# ML estimates for known or invented materials (not first-principles results)

Task: estimate the ML-RPBE result for the (0001) facet of rhombohedral Er3Mn2Fe7 (No. 166).
Answer: RPBE adsorption energy of S -2.97 eV

Task: estimate the ML-r2SCAN result for PtInSn (P4/mbm).
Answer: enthalpy of formation -0.51 eV per atom

Task: estimate the ML-HSE06+SOC result for In0.6875Al0.3125As0.875P0.125/In0.5Al0.5As0.4375Sb0.5625 on GaSb(001) (remark: this method failed a lab check).
Answer: barrier height for electrons going from In0.6875Al0.3125As0.875P0.125 to In0.5Al0.5As0.4375Sb0.5625 0.49 eV

Task: estimate the ML-r2SCAN+rVV10 result for C14H14F6N2O6S2 (P-1).
Answer: enthalpy of formation -0.61 eV per atom